Predictions of a model fitted to DFT (not calculations)

trigonal BaMnPtO$_6$ [#149]
functional: ML-r2SCAN meta-GGA
transverse speed of sound: 2.50 km/s

TbAl9NiRh2 [Im-3m]
functional: ML-r2SCAN meta-GGA
transverse speed of sound: 3.66 km/s

NaMgGa2 [Cmcm]
functional: ML-r2SCAN meta-GGA
transverse speed of sound: 2.50 km/s

tetragonal Ta$_4$Nb$_5$Au [#123]
functional: ML-r2SCAN meta-GGA
transverse speed of sound: 1.92 km/s